Properties predicted by machine learning for known or invented materials:

At the ML-DFT-r2SCAN level, Zr2AlPb3O11 (space group P-421m) (remark: without LO-TO splitting) shows an ω_max(Γ) of 742 cm⁻¹.
According to ML-r2SCAN+rVV10, CrSF (space group Pmmn) (remark: without LO-TO splitting) has an ω_max(Γ) of 488 cm⁻¹.
At the ML-r2SCANh level, Ta₆Zn₃SiPbO₂₂ (space group #6) (remark: without LO-TO splitting) shows an ω_max(Γ) of 975 cm⁻¹.
At the ML-DFT-r2SCAN level, Tm₂B₂O₅F₂ (space group #55) (remark: without LO-TO splitting) shows an ω_max(Γ) of 1464 cm⁻¹.